- Ni3P2S8 in Pnma: ML-r²SCAN+rVV10 bulk modulus B<sub>0</sub> 29.2 GPa
- monoclinic Pt<sub>2</sub>Bi<sub>3</sub>Sb(10-2) surface in P2<sub>1</sub>, #4: ML-DFT-PBEsol WF 4.38 eV
- La<sub>0.5</sub>Y<sub>0.5</sub>Al<sub>0.25</sub>Sc<sub>0.75</sub>O<sub>3</sub>/AgSbO<sub>3</sub> heterojunction, strained to LaAlO<sub>3</sub> (001): an ML model of a dielectric-dependent hybrid + SOC (remark: this method failed a lab check) conduction band offset of AgSbO<sub>3</sub> with respect to La<sub>0.5</sub>Y<sub>0.5</sub>Al<sub>0.25</sub>Sc<sub>0.75</sub>O<sub>3</sub> -4.04 eV
- P-3m1 Ba5Nb4O15(0001) on R-3m Bi2Te2S(0001): ML-r²SCAN+rVV10 with HSE06 band edges valence band offset of Ba<sub>5</sub>Nb<sub>4</sub>O<sub>15</sub> with respect to Bi<sub>2</sub>Te<sub>2</sub>S -0.97 eV
- VH2 on c-BN(110): ML-r²SCAN with HSE06 band edges (remark: this method failed a lab check) Φ<sub>Bn</sub> 3.04 eV
- tetragonal Cu<sub>5</sub>Zn<sub>2</sub>Ga in I4/mmm, #139: ML-DFT-r2SCAN intrinsic resistivity at 300 K 5.2 μΩ-cm
- rhombohedral LiNbO<sub>3</sub> in R-3c, #167: ML-r²SCAN+rVV10 bulk modulus B<sub>0</sub> 160 GPa
- triclinic AgBiSeI<sub>2</sub> in P-1, #2, Ag-on-Bi antisite: ML-r²SCAN with HSE06 band edges (remark: further charges may be stable) (0/−1) thermodynamic transition level above the valence band edge 0.27 eV
- monoclinic Ca<sub>2</sub>InRuO<sub>6</sub> in P2<sub>1</sub>/c, #14, calculated at 300 K: ML-DFT-r2SCAN κ<sub>lat</sub> without phonon-isotope scattering 5.0 W/mK
- Fm-3m CeO2(110) on R-3c ErAlO3(10-14): ML-r²SCAN+rVV10 (remark: this method failed a lab check) work of separation (WoS) 1.58 J/m^2
- orthorhombic Ti<sub>11</sub>Fe<sub>4</sub>Zn<sub>9</sub> in Cmmm, #65: ML-DFT-r2SCAN free-carrier plasma frequency 2.13 eV
- Ge<sub>0.9375</sub>Si<sub>0.0625</sub>/Ge<sub>0.96875</sub>Si<sub>0.03125</sub> heterojunction, strained to GaAs (110): ML-HSE06 + SOC (remark: this method failed a lab check) conduction band offset of Si<sub>0.03125</sub>Ge<sub>0.96875</sub> with respect to Si<sub>0.0625</sub>Ge<sub>0.9375</sub> 0.00 eV
- Hf in P6/mmm, dilute Cu solute: ML-DFT-r2SCAN solution enthalpy referenced to the pure solute element 0.66 eV
- trigonal SrCuRhS<sub>3</sub>(10-10) surface in P-31m, #162: ML-r²SCAN+D4 surface formation energy 0.78 J/m^2
- tetragonal Sc<sub>3</sub>Ag<sub>2</sub>Zn in P4/mmm, #123: ML-DFT-r2SCAN free-carrier plasma frequency 4.50 eV
- orthorhombic ReZn<sub>5</sub>Al(101) surface in Immm, #71: ML-DFT-r2SCAN surface formation energy 1.32 J/m^2
- amorphous Si85Ga15 oxynitride with 39% N: ML-r²SCAN with HSE06's shift (remark: a learned potential made the glass; this method failed a lab check) predicted E<sub>Tauc</sub> 4.81 eV
- triclinic Hf<sub>2</sub>Al<sub>3</sub>Si<sub>2</sub>BO<sub>14</sub> in P-1, #2: ML-DFT-HSE06 ε<sub>∞</sub> 3.33
- orthorhombic Ba<sub>2</sub>Fe<sub>2</sub>GeO<sub>7</sub> in P2<sub>1</sub>2<sub>1</sub>2<sub>1</sub>, #19, calculated at 300 K: ML-r²SCAN+rVV10 κ<sub>lat</sub> without phonon-isotope scattering 1.83 W/mK
- monoclinic ordered Cd<sub>0.5</sub>Mg<sub>0.5</sub>Se in Cm, #8: ML-DFT-r2SCAN electron effective mass m* 0.178 m_e
- Hf<sub>5</sub>Si<sub>3</sub> deposited on c-BN (110): ML-r²SCAN with HSE06 band edges (remark: this method failed a lab check) Φ<sub>Bn</sub> 3.03 eV
- Tl4SiS4 in Pa-3, (110) surface, from the bulk band edges: ML-DFT-r2SCAN VBM depth below vacuum 5.01 eV
- monoclinic Fr<sub>2</sub>CaBr<sub>2</sub>Cl<sub>2</sub> in C2/c, #15: ML-r²SCAN+rVV10 (remark: without LO-TO splitting) highest optical phonon frequency at Γ 247 cm-1
- tetragonal HfAg<sub>2</sub>(112) surface in I4/mmm, #139: ML-DFT-r2SCAN WF 3.89 eV